## (ZnO)$_{0.92}$(MgO)$_{0.08}$ glass
ML-r2SCAN with HSE06's shift results
remark: a learned potential made the glass; this method failed a lab check
predicted Tauc gap: 2.19 eV

## glassy Pb$_{67}$Ta$_{33}$
ML-r2SCAN with HSE06's shift results
remark: a learned potential made the glass; this method failed a lab check
predicted Tauc gap: 1.65 eV

## (BaO)$_{0.964}$(Al$_{2}$O$_{3}$)$_{0.036}$ glass
ML-r2SCAN with HSE06's shift results
remark: a learned potential made the glass; this method failed a lab check
predicted Tauc gap: 3.53 eV

## (ZrO$_{2}$)$_{0.786}$(Bi$_{2}$O$_{3}$)$_{0.139}$(HfO$_{2}$)$_{0.058}$(In$_{2}$O$_{3}$)$_{0.017}$ glass
ML-r2SCAN with HSE06's shift results
remark: a learned potential made the glass; this method failed a lab check
predicted Tauc gap: 4.06 eV

## Ge$_{29}$Te$_{38}$Se$_{33}$ glass
ML-r2SCAN with HSE06's shift results
remark: a learned potential made the glass; this method failed a lab check
predicted Tauc gap: 0.89 eV

## Ti$_{50}$As$_{23}$Se$_{27}$ glass
ML-r2SCAN with HSE06's shift results
remark: a learned potential made the glass; this method failed a lab check
predicted Tauc gap: 2.42 eV

## Ga$_{8}$Ba$_{7}$Te$_{85}$ glass
ML-r2SCAN with HSE06's shift results
remark: a learned potential made the glass; this method failed a lab check
predicted Tauc gap: 0.65 eV

## (SiO$_{2}$)$_{0.395}$(Al$_{2}$O$_{3}$)$_{0.198}$(PbO)$_{0.228}$(SrO)$_{0.18}$ glass
ML-r2SCAN with HSE06's shift results
remark: a learned potential made the glass; this method failed a lab check
predicted Tauc gap: 4.43 eV

## (B$_{2}$O$_{3}$)$_{0.331}$(SiO$_{2}$)$_{0.529}$(P$_{2}$O$_{5}$)$_{0.14}$ glass
ML-r2SCAN with HSE06's shift results
remark: a learned potential made the glass; this method failed a lab check
predicted Tauc gap: 7.86 eV

## Sn$_{7}$As$_{36}$Sb$_{57}$ glass
ML-r2SCAN with HSE06's shift results
remark: a learned potential made the glass; this method failed a lab check
predicted Tauc gap: 0.27 eV

## Ge$_{40}$As$_{21}$Se$_{39}$ glass
ML-r2SCAN with HSE06's shift results
remark: a learned potential made the glass; this method failed a lab check
predicted Tauc gap: 0.84 eV

## (GeO$_{2}$)$_{0.51}$(TeO$_{2}$)$_{0.22}$(SiO$_{2}$)$_{0.16}$(HfO$_{2}$)$_{0.11}$ glass
ML-r2SCAN with HSE06's shift results
remark: a learned potential made the glass; this method failed a lab check
predicted Tauc gap: 4.49 eV

## Zr$_{0.69}$Ti$_{0.31}$O$_{1.797}$N$_{0.135}$ glass
ML-r2SCAN with HSE06's shift results
remark: a learned potential made the glass; this method failed a lab check
predicted Tauc gap: 3.84 eV

## Nb$_{42}$Sb$_{40}$P$_{8}$Se$_{10}$ glass
ML-r2SCAN with HSE06's shift results
remark: a learned potential made the glass; this method failed a lab check
predicted Tauc gap: 1.78 eV

## B$_{0.84}$Zr$_{0.16}$O$_{0.632}$N$_{0.632}$ glass
ML-r2SCAN with HSE06's shift results
remark: a learned potential made the glass; this method failed a lab check
predicted Tauc gap: 3.95 eV

## Ta$_{23}$As$_{16}$Se$_{61}$ glass
ML-r2SCAN with HSE06's shift results
remark: a learned potential made the glass; this method failed a lab check
predicted Tauc gap: 1.72 eV

## (TiO$_{2}$)$_{0.55}$(SiO$_{2}$)$_{0.45}$ glass
ML-r2SCAN with HSE06's shift results
remark: a learned potential made the glass; this method failed a lab check
predicted Tauc gap: 4.44 eV

## (BaO)$_{0.52}$(SnO$_{2}$)$_{0.28}$(SiO$_{2}$)$_{0.2}$ glass
ML-r2SCAN with HSE06's shift results
remark: a learned potential made the glass; this method failed a lab check
predicted Tauc gap: 3.92 eV

## amorphous Te92Mg8 oxynitride with 45% N
ML-r2SCAN with HSE06's shift results
remark: a learned potential made the glass; this method failed a lab check
predicted Tauc gap: 2.57 eV

## Al$_{36}$Ga$_{21}$Se$_{32}$S$_{11}$ glass
ML-r2SCAN with HSE06's shift results
remark: a learned potential made the glass; this method failed a lab check
predicted Tauc gap: 1.93 eV

## amorphous Si75Hf14Al11 oxide
ML-r2SCAN with HSE06's shift results
remark: a learned potential made the glass; this method failed a lab check
predicted Tauc gap: 6.41 eV

## (La$_{2}$O$_{3}$)$_{0.221}$(ZrO$_{2}$)$_{0.39}$(HfO$_{2}$)$_{0.312}$(Nb$_{2}$O$_{5}$)$_{0.078}$ glass
ML-r2SCAN with HSE06's shift results
remark: a learned potential made the glass; this method failed a lab check
predicted Tauc gap: 4.73 eV

## amorphous Sb30La38Se32
ML-r2SCAN with HSE06's shift results
remark: a learned potential made the glass; this method failed a lab check
predicted Tauc gap: 1.55 eV

## Zr$_{12}$Ge$_{54}$Sb$_{3}$Te$_{31}$ glass
ML-r2SCAN with HSE06's shift results
remark: a learned potential made the glass; this method failed a lab check
predicted Tauc gap: 0.63 eV

## amorphous Ga60Pt31Hf9 oxide
ML-r2SCAN with HSE06's shift results
remark: a learned potential made the glass; this method failed a lab check
predicted Tauc gap: 3.91 eV

## amorphous Mo35Si34Al31 oxynitride with 45% N
ML-r2SCAN with HSE06's shift results
remark: a learned potential made the glass; this method failed a lab check
predicted Tauc gap: 3.36 eV

## Ge$_{19}$Te$_{10}$Se$_{66}$S$_{5}$ glass
ML-r2SCAN with HSE06's shift results
remark: a learned potential made the glass; this method failed a lab check
predicted Tauc gap: 1.53 eV

## amorphous Nb47Sb47La6 oxide
ML-r2SCAN with HSE06's shift results
remark: a learned potential made the glass; this method failed a lab check
predicted Tauc gap: 3.99 eV

## amorphous Si22.9La10.8Zn2.2O64.2
ML-r2SCAN with HSE06's shift results
remark: a learned potential made the glass; this method failed a lab check
predicted Tauc gap: 6.44 eV

## (In$_{2}$O$_{3}$)$_{0.591}$(Ga$_{2}$O$_{3}$)$_{0.227}$(HfO$_{2}$)$_{0.182}$ glass
ML-r2SCAN with HSE06's shift results
remark: a learned potential made the glass; this method failed a lab check
predicted Tauc gap: 2.56 eV

## Zr$_{0.42}$Y$_{0.39}$Hf$_{0.19}$O$_{1.225}$N$_{0.387}$ glass
ML-r2SCAN with HSE06's shift results
remark: a learned potential made the glass; this method failed a lab check
predicted Tauc gap: 3.63 eV

## (Nb$_{2}$O$_{5}$)$_{0.486}$(La$_{2}$O$_{3}$)$_{0.315}$(SiO$_{2}$)$_{0.198}$ glass
ML-r2SCAN with HSE06's shift results
remark: a learned potential made the glass; this method failed a lab check
predicted Tauc gap: 4.52 eV